Neural-network predictions for real and hypothetical materials

ML-r²SCAN+U run on RaCa7W8O32 in P1, (120) surface, from the bulk band edges finished: ionization potential = 7.58 eV